{"compound": "AlF4", "space_group": "I4/mmm", "method": "ML-optB86b-vdW", "density [g/cm³]": 2.81}
{"compound": "Ti2GeO6", "space_group": "C2/m", "method": "ML-r2SCAN+U", "density [g/cm³]": 4.58}